# Properties predicted by machine learning for real and hypothetical materials (not simulated directly)

Formula & Functional & Remark & Material density [g/cc] \\
\hline
amorphous Te52Sn32Ta16 oxide & ML-r²SCAN+rVV10 & a learned potential made the glass & 6.09 \\
amorphous W94Ba6 oxide & ML-r²SCAN+rVV10 & a learned potential made the glass & 5.42 \\